Machine-learning estimates, not calculations

stannite-type Cu₂CdGeTe₄(110) on cubic BaZrO₃(110); ML-r²SCAN+rVV10; separation work: 0.86 J m⁻²
R-3m CuRhO2(10-14) on F-43m AlP(110); ML-r²SCAN+rVV10; separation work: 2.16 J m⁻²